Q: What does ML-r²SCAN+rVV10 give for P-6m2 MoC(10-10) on Fd-3m Mg2GeO4(110) (remark: this method failed a lab check)?
A: The work of separation is 1.56 J/m².

Q: What does ML-r²SCAN+rVV10 give for cubic cadmium selenide (110) on a scandium(III) selenide (001) substrate (remark: this method failed a lab check)?
A: The work of separation is 0.71 J/m².

Q: What does ML-r²SCAN+rVV10 give for barium metasilicate (001) on a hafnium diselenide (0001) substrate (remark: this method failed a lab check)?
A: The work of separation is 0.29 J/m².

Task: estimate the ML-r²SCAN+rVV10 result for lithium fluoride (100) on a hexagonal molybdenum ditelluride (0001) substrate (remark: this method failed a lab check).
Answer: work of separation 0.27 J/m²

Task: estimate the ML-r²SCAN+rVV10 result for barium fluoride (110) on a nickel monoboride (110) substrate (remark: this method failed a lab check).
Answer: work of separation 0.80 J/m²

Q: What does ML-r²SCAN+rVV10 give for rubidium oxide (110) on a beryllium sulfide (111)B substrate (remark: this method failed a lab check)?
A: The work of separation is 1.71 J/m².

Q: What does ML-r²SCAN+rVV10 give for Cm InGa3N4(010) [wurtzite (11-20)] on Pnma BaCO3(101) (remark: this method failed a lab check)?
A: The work of separation is 0.83 J/m².

Q: What does ML-r²SCAN+rVV10 give for CaSnN2(100) [I-42d] covered by tetragonal ZrO2(100) (remark: this method failed a lab check)?
A: The work of separation is 1.93 J/m².

Task: estimate the ML-r²SCAN+rVV10 result for Pmn21 Cu2HgSiSe4(110) on Pmn21 Ag3PS4(100) (remark: this method failed a lab check).
Answer: work of separation 0.45 J/m²

Q: What does ML-r²SCAN+rVV10 give for P-62m Pt2Ge(10-10) on I-42d CuInS2(101), fit 3 (remark: this method failed a lab check)?
A: The work of separation is 1.45 J/m².

Q: What does ML-r²SCAN+rVV10 give for platinum(111) on a SrTa$_{4}$O$_{11}$(11$\bar{2}$0) substrate (remark: this method failed a lab check)?
A: The work of separation is 1.30 J/m².

Task: estimate the ML-r²SCAN+rVV10 result for P6/mmm LaGa2(10-12) on Fm-3m Pt(100), fit 3 (remark: this method failed a lab check).
Answer: work of separation 4.21 J/m²

Q: What does ML-r²SCAN+rVV10 give for zinc oxide (0001)A on a barium stannate (100) substrate (remark: this method failed a lab check)?
A: The work of separation is 2.34 J/m².

Q: What does ML-r²SCAN+rVV10 give for hexagonal lanthanum(0001) on a manganese antimonide (10$\bar{1}$0) substrate, fit 2 (remark: this method failed a lab check)?
A: The work of separation is 2.17 J/m².

Task: estimate the ML-r²SCAN+rVV10 result for cubic germanium telluride (100) on a rhombohedral alumina(11$\bar{2}$3) substrate (remark: this method failed a lab check).
Answer: work of separation 0.82 J/m²

Q: What does ML-r²SCAN+rVV10 give for neodymium monotelluride (100) on a Ta$_{2}$AlC(0001) substrate (remark: this method failed a lab check)?
A: The work of separation is 2.22 J/m².

Task: estimate the ML-r²SCAN+rVV10 result for Pnma SrCaGe(100) on Pm-3m Fe4N(110) (remark: this method failed a lab check).
Answer: work of separation 2.38 J/m²

Q: What does ML-r²SCAN+rVV10 give for tetragonal barium titanate (110) on a cubic lanthanum(111) substrate (remark: this method failed a lab check)?
A: The work of separation is 2.30 J/m².

Q: What does ML-r²SCAN+rVV10 give for beryllium oxide (10$\bar{1}$0) on an indium oxide (110) substrate (remark: this method failed a lab check)?
A: The work of separation is 1.45 J/m².

Task: estimate the ML-r²SCAN+rVV10 result for MgRh$_{2}$O$_{4}$(110) on a cubic zinc sulfide (110) substrate (remark: this method failed a lab check).
Answer: work of separation 1.80 J/m²

Q: What does ML-r²SCAN+rVV10 give for AlInAs$_{2}$(100) [zincblende (110)] on an yttrium phosphate (110) substrate (remark: this method failed a lab check)?
A: The work of separation is 0.78 J/m².

Task: estimate the ML-r²SCAN+rVV10 result for IrGe(001) on a LiZn(100) substrate (remark: this method failed a lab check).
Answer: work of separation 2.39 J/m²

Task: estimate the ML-r²SCAN+rVV10 result for P4/mbm Mo3B2(201) on Fm-3m CeO2(110) (remark: this method failed a lab check).
Answer: work of separation 2.15 J/m²

Q: What does ML-r²SCAN+rVV10 give for ScAl$_{3}$N$_{4}$(010) [wurtzite (11-20)] on a lead telluride (100) substrate (remark: this method failed a lab check)?
A: The work of separation is 0.71 J/m².